# Learned estimates of DFT results for possibly hypothetical materials (not simulated directly)

ML-r2SCAN meta-GGA predicts that IrNb in contact with ZrO2 (remark: a learned potential made the glass; this method failed a lab check) has a WF_eff of 4.1 eV. ML-DFT (PBEsol) predicts that the (112) surface plane of Ag2AuSn [#119] has an electron work function of 4.6 eV. ML-r²SCAN+rVV10 with HSE06 band edges predicts that the graphite–1L SnS interface (remark: this method failed a lab check) has an electron barrier height of 1.6 eV. ML-r²SCAN+rVV10 with HSE06 band edges gives P6422 TaSi2(0001) on Pnma SrSnO3(010) (remark: this method failed a lab check) an electron barrier height of 0.3 eV. ML-r²SCAN+rVV10 with HSE06 band edges predicts that the Ag_La defect in SrLaSbTe [#160] (in the growth that favours it most) (remark: further charges may be stable) has a formation energy (EF = Eg/2) of 2.1 eV. ML-r2SCAN meta-GGA gives Ni5PtZn6 [#65] an estimated band gap of 0.0 eV. ML-r²SCAN+D4 gives BiI3 [R-3] a total (electronic + ionic) dielectric constant of 13. ML-r2SCAN meta-GGA predicts that Zr2FePdSb2 [#167] has an estimated band gap of 0.6 eV.